{"compound": "C₁₀H₆Ag₂N₁₀O₆", "space_group": "C2/c, no. 15", "method": "ML-DFT-HSE06", "estimated electronic band gap [eV]": 1.90}
{"compound": "Mg₂Ga₃IrO₈", "space_group": "R3̄m, no. 166", "method": "ML-DFT-HSE06", "estimated electronic band gap [eV]": 3.22}
{"compound": "Rb₃Y₃PuO₈", "space_group": "R3̄m, no. 166", "method": "ML-DFT-HSE06", "estimated electronic band gap [eV]": 3.29}
{"compound": "RbCAgF₆", "space_group": "P3̄1c, no. 163", "method": "ML-DFT-HSE06", "estimated electronic band gap [eV]": 5.15}
{"compound": "La₂ScTe₄Pt", "space_group": "P3̄c1, no. 165", "method": "ML-DFT-HSE06", "estimated electronic band gap [eV]": 0.00}
{"compound": "Y₃SbO₇", "space_group": "Cmcm, no. 63", "method": "ML-evGW0", "estimated electronic band gap [eV]": 5.78}
{"compound": "La4AlTe3", "space_group": "I4/mmm", "method": "ML-DFT-HSE06", "estimated electronic band gap [eV]": 0.00}
{"compound": "C16H15NO5", "space_group": "P21", "method": "ML-DFT-HSE06", "estimated electronic band gap [eV]": 3.72}
{"compound": "Mg₂Zn₁₀CdO₁₃", "space_group": "P1̄, no. 2", "method": "ML-DFT-HSE06", "estimated electronic band gap [eV]": 2.59}
{"compound": "Ag₃AsS₄", "space_group": "P2/c, no. 13", "method": "ML-DD-RSH-CAM with spin-orbit coupling", "estimated electronic band gap [eV]": 1.42}
{"compound": "C₁₂H₁₄N₂O₆S", "space_group": "C2/c, no. 15", "method": "ML-DFT-HSE06", "estimated electronic band gap [eV]": 4.02}
{"compound": "Se₁₂H₃₈Co₄V₂O₆", "space_group": "P1̄, no. 2", "method": "ML-DFT-HSE06", "estimated electronic band gap [eV]": 2.67}
{"compound": "Ag₄MnMo₃O₁₂", "space_group": "Cm, no. 8", "method": "ML-DD-RSH-CAM with spin-orbit coupling", "estimated electronic band gap [eV]": 3.99}
{"compound": "V₂AsPS₈", "space_group": "C2/m, no. 12", "method": "ML-DFT-HSE06", "estimated electronic band gap [eV]": 1.12}
{"compound": "Cr2O2(TeO3)", "space_group": "Cm", "method": "ML-DFT-HSE06", "estimated electronic band gap [eV]": 2.24}
{"compound": "K₃MnS₃", "space_group": "P2₁/c, no. 14", "method": "ML-DFT-HSE06", "estimated electronic band gap [eV]": 1.58}